Machine-learning estimates, not calculations

A Hf_Al substitution paired with Te on the O site in theta-Al2O3 was studied in ML-HSE06 (remark: shallow levels aren't counted), where its ε(+4/+3) measured down from the conduction band edge equals 6.35 eV. A complex of germanium on the gallium site and a cobalt atom at an interstitial site in β-Ga2O3 was studied in ML-predicted HSE06, where its binding energy for Ge_Ga(+1) + Co_i(+2) → Ge_Ga–Co_i(+3) equals -0.93 eV. Within ML-estimated HSE06, interstitial Pd diffusion in HfO2 in P21/c (monoclinic, charge 0) is found to have a migration enthalpy of 2.35 eV. Within surrogate HSE06, a Cr_i interstitial beside a Pd_Si substitution in 4H-SiC in P63mc is found to have a stabilization energy of the pair in Pd_Si(-1) + Cr_i(+1) → Pd_Si–Cr_i(0) of 1.95 eV. Within ML-predicted HSE06, a nearest-neighbor pair of a Fe interstitial and a Bi atom occupying a Si site in Si-I is found to have an energy gain upon Bi_Si(0) + Fe_i(0) → Bi_Si–Fe_i(0) of 0.09 eV. O atom at an interstitial site, q = +2 in GaN (wurtzite) was studied in ML-predicted HSE06, where its long-range migration barrier equals 2.2 eV. Within ML-HSE06, the Fe_Hf-F_i pair in Hf0.5Zr0.5O2 in hafnia's polar orthorhombic form, with Hf and Zr in alternate (001) planes is found to have a stabilization energy of the pair in Fe_Hf(+1) + F_i(+1) → Fe_Hf–F_i(+2) of 0.11 eV.